{"compound": "corundum-type Ga₂O₃(0001)/Sr(001) interface", "method": "ML-r2SCAN+rVV10 with HSE06 band edges", "barrier height Φ_Bn [eV]": 0.08}
{"compound": "CaF₂(110)/Cu(001) interface", "method": "ML-r2SCAN+rVV10 with HSE06 band edges", "barrier height Φ_Bn [eV]": 4.24}
{"compound": "SrO-terminated SrTiO₃(001)/Cr(110) interface", "method": "ML-r2SCAN+rVV10 with HSE06 band edges", "barrier height Φ_Bn [eV]": 0.27}
{"compound": "Pb-terminated PbTiO₃(100)/Os(0001) interface", "method": "ML-r2SCAN+rVV10 with HSE06 band edges", "barrier height Φ_Bn [eV]": 1.11}
{"compound": "Zn(0001) on Al2O3(0001) (corundum structure)", "method": "ML-r2SCAN+rVV10 with HSE06 band edges", "barrier height Φ_Bn [eV]": 4.88}
{"compound": "Sc₂O₃(110)/Nb(110) interface", "method": "ML-r2SCAN+rVV10 with HSE06 band edges", "barrier height Φ_Bn [eV]": 1.50}
{"compound": "BaF₂(111)/Re(0001) interface", "method": "ML-r2SCAN+rVV10 with HSE06 band edges", "barrier height Φ_Bn [eV]": 3.20}
{"compound": "TiO2-terminated BaTiO₃(001)/La(111) interface", "method": "ML-r2SCAN+rVV10 with HSE06 band edges", "barrier height Φ_Bn [eV]": -0.15}
{"compound": "MgF₂(100)/Cd(0001) interface", "method": "ML-r2SCAN+rVV10 with HSE06 band edges", "barrier height Φ_Bn [eV]": 1.87}
{"compound": "ZnWO₄(010)/Ag(111) interface", "method": "ML-r2SCAN+rVV10 with HSE06 band edges", "barrier height Φ_Bn [eV]": 0.68}
{"compound": "HfGeO₄(001)/Bi(0001) interface", "method": "ML-r2SCAN+rVV10 with HSE06 band edges", "barrier height Φ_Bn [eV]": 1.75}
{"compound": "Cu3Au(111) on MgO(110) (rock salt structure)", "method": "ML-r2SCAN+rVV10 with HSE06 band edges", "barrier height Φ_Bn [eV]": 3.26}
{"compound": "Ca-terminated CaSnO₃(010)/La(111) interface", "method": "ML-r2SCAN+rVV10 with HSE06 band edges", "barrier height Φ_Bn [eV]": -0.05}
{"compound": "Cu(001) on Si3N4(0001) (α-silicon nitride structure)", "method": "ML-r2SCAN+rVV10 with HSE06 band edges", "barrier height Φ_Bn [eV]": 3.91}
{"compound": "LiGaO₂(100)/Re(0001) interface", "method": "ML-r2SCAN+rVV10 with HSE06 band edges", "barrier height Φ_Bn [eV]": 1.60}
{"compound": "Au(111) on MgWO4(010) (wolframite structure)", "method": "ML-r2SCAN+rVV10 with HSE06 band edges", "barrier height Φ_Bn [eV]": 1.75}
{"compound": "K-terminated KMgF₃(001)/TiN(001) interface", "method": "ML-r2SCAN+rVV10 with HSE06 band edges", "barrier height Φ_Bn [eV]": 3.04}
{"compound": "CaMoO₄(112)/Ca(001) interface", "method": "ML-r2SCAN+rVV10 with HSE06 band edges", "barrier height Φ_Bn [eV]": 0.37}
{"compound": "WO₃(001)/Ir(001) interface", "method": "ML-r2SCAN+rVV10 with HSE06 band edges", "barrier height Φ_Bn [eV]": 0.27}
{"compound": "ThO₂(110)/Ca(001) interface", "method": "ML-r2SCAN+rVV10 with HSE06 band edges", "barrier height Φ_Bn [eV]": 1.38}
{"compound": "Au(111) on SnO2(100) (rutile structure)", "method": "ML-r2SCAN+rVV10 with HSE06 band edges", "barrier height Φ_Bn [eV]": -0.34}
{"compound": "HfGeO₄(001)/NiAl(110) interface", "method": "ML-r2SCAN+rVV10 with HSE06 band edges", "barrier height Φ_Bn [eV]": 1.73}
{"compound": "SrO(110)/CuZn(110) interface", "method": "ML-r2SCAN+rVV10 with HSE06 band edges", "barrier height Φ_Bn [eV]": 1.69}
{"compound": "HfSiO₄(100)/Ir(111) interface", "method": "ML-r2SCAN+rVV10 with HSE06 band edges", "barrier height Φ_Bn [eV]": 3.27}
{"compound": "Cu(111) on CaSnO3(001) (orthorhombic perovskite structure)", "method": "ML-r2SCAN+rVV10 with HSE06 band edges", "barrier height Φ_Bn [eV]": 0.81}
{"compound": "YF₃(111)/Ru(0001) interface", "method": "ML-r2SCAN+rVV10 with HSE06 band edges", "barrier height Φ_Bn [eV]": 4.17}
{"compound": "SrHfO₃(001)/Pb(111) interface", "method": "ML-r2SCAN+rVV10 with HSE06 band edges", "barrier height Φ_Bn [eV]": 2.07}
{"compound": "β-silicon nitride-type Si₃N₄(101̄0)/In(101) interface", "method": "ML-r2SCAN+rVV10 with HSE06 band edges", "barrier height Φ_Bn [eV]": 3.40}
{"compound": "MgCO₃(101̄4)/Ag(111) interface", "method": "ML-r2SCAN+rVV10 with HSE06 band edges", "barrier height Φ_Bn [eV]": 2.68}
{"compound": "4H-type SiC(101̄0)/Ir(111) interface", "method": "ML-r2SCAN+rVV10 with HSE06 band edges", "barrier height Φ_Bn [eV]": 1.94}
{"compound": "CaWO₄(112)/W(110) interface", "method": "ML-r2SCAN+rVV10 with HSE06 band edges", "barrier height Φ_Bn [eV]": 1.26}
{"compound": "LiYF₄(112)/Ag(111) interface", "method": "ML-r2SCAN+rVV10 with HSE06 band edges", "barrier height Φ_Bn [eV]": 4.11}